Machine-learning estimates, not calculations

| crystal | functional | remark | work of separation [J/m²] |
|---|---|---|---|
| Cu (001) coating on LiTaO$_{3}$ (11$\bar{2}$0) | ML-estimated r²SCAN+rVV10 | this method failed a lab check: a work of adhesion's change between two substrates | 0.97 |